{"formula": "film of Hf₃Nb on a-Al₂O₃, with 4.5 interfacial O atoms per nm²", "xc": "ML-DFT (r2SCAN)", "remark": "a learned potential made the glass; this method failed a lab check", "effective workfunction Φ_eff [eV]": 3.7}
{"formula": "Sn₅MgBa₄O₁₅", "sg": "P4/mmm", "case": "(112) slab", "xc": "ML-DFT (r2SCAN)", "γ_surf [J/m^2]": 1.4}
{"formula": "LiTcO4", "sg": "I41/a", "xc": "ML-DFT (r2SCAN)", "low-frequency dielectric constant": 8}
{"formula": "HfSiO₄ (101) covered by Sb (0001)", "xc": "ML-r2SCAN+rVV10", "remark": "this method failed a lab check", "work of separation W_sep [J/m^2]": 0.5}
{"formula": "monolayer TiS3 on Ir(111)", "xc": "ML-r2SCAN+rVV10", "energy per unit area to separate the interface into unrelaxed slabs [J/m^2]": 2.1}
{"formula": "U₂TiRb₃O₉", "sg": "P3̄m1", "xc": "ML-DFT (r2SCAN)", "estimated band gap [eV]": 0.9}
{"formula": "a-Ti₀.₈Si₀.₂O₂–Si interface", "xc": "ML-r2SCAN with hybrid band edges", "remark": "a learned potential made the glass; this method failed a lab check", "conduction band discontinuity (Ti₀.₈Si₀.₂O₂ relative to Si) [eV]": 0.4}
{"formula": "amorphous 50SiO₂–43HfO₂–7TiO₂ (mol%)", "xc": "ML-r2SCAN+rVV10", "remark": "a learned potential made the glass", "mass density (ρ) [g/cm^3]": 5.2}
{"formula": "AlLu₃S₆", "sg": "Ia3̄", "xc": "ML-DFT (r2SCAN)", "r2SCAN electronic dielectric constant": 6.0}
{"formula": "Si₀.₅₆₂₅Ge₀.₄₀₆₂₅Sn₀.₀₃₁₂₅/Ge₀.₂₁₈₇₅Si₀.₇₈₁₂₅ interface on Ge(001)", "xc": "ML-HSE06 with spin–orbit coupling", "remark": "this method failed a lab check", "conduction band offset of Si₀.₇₈₁₂₅Ge₀.₂₁₈₇₅ with respect to Si₀.₅₆₂₅Ge₀.₄₀₆₂₅Sn₀.₀₃₁₂₅ [eV]": -0.2}
{"formula": "V₅TlZr₄Se₁₄", "sg": "C2/m", "case": "(001) slab", "xc": "ML-r2SCAN+rVV10", "work function φ [eV]": 4.3}
{"formula": "MgMn₄SbN₂", "sg": "Ima2", "xc": "ML-DFT (r2SCAN)", "Drude plasma energy ħΩ_p [eV]": 2.0}
{"formula": "WTi₈Sb₂", "sg": "Immm", "xc": "ML-DFT (r2SCAN)", "G [GPa]": 54}
{"formula": "Ca₂RbSbO₄", "sg": "Pmn2₁", "xc": "ML-r2SCAN+rVV10", "K_0 [GPa]": 46}
{"formula": "LiMnNbF6", "sg": "P-31c", "case": "at 300 K", "xc": "ML-r2SCAN+U", "isotope-pure lattice thermal conductivity (LTC) [W/m-K]": 2.2}
{"formula": "RaBaSe₂", "sg": "P6₃/mmc", "xc": "ML-hybrid DFT (HSE06)", "optical permittivity ε_opt": 4.7}